Neither calculated nor measured, every value below is a machine-learned model's estimate of what the named method would find. Some random noise has been added.

The value we adopt for the ML-predicted hybrid DFT (HSE06) interstitial detachment energy (cost of moving the added interstitial far from the cluster, all species neutral) of interstitial Ta trapped by a single Sb2V defect in diamond cubic Si is about 2.3 eV.
Next is the Au interstitial neighboring Te substituting for N in GaN, where ML-predicted hybrid DFT (HSE06) puts the binding energy (positive if they attract) (between neutral defects) at about 1.8 eV.
With the ML-predicted hybrid DFT (HSE06) functional, the binding energy (positive if they attract) (between neutral defects) for Ag on Si's site next to N on C's site in 3C-SiC (F-43m) works out to about 2.8 eV.
With exchange and correlation described by ML-predicted hybrid DFT (HSE06), the interstitial trapping energy for the N_i defect attached to a vacancy whose nearest neighbours include one S in diamond-cubic Ge (Fd-3m) (remark: all defects neutral) is 3.4 eV.
The ML-predicted hybrid DFT (HSE06) functional places the binding energy E$_{b}$ for neutral pair from neutral constituents (positive if bound) for In on Ga's site next to interstitial Sc in zinc-blende GaAs (F-43m) at 0.3 eV.
